Estimates, from a fitted model

For each compound: ML-estimated electronic dielectric constant; ML-estimated band gap [eV]; ML-estimated average volume per atom [Å³]
CaTeGe₂O₈: 3.2 4.07 12.68
YMnGa₂I₃Cl₈: 3.4 3.65 31.7
AlTlS₂: 6.0 2.74 24.1
Al₂BiPSb₂: 16 0.48 25.9